Within ML-r²SCAN, Sc3Ni2Zn4 (C2/m) is found to have a bare plasma frequency ω_pl of 3.97 eV.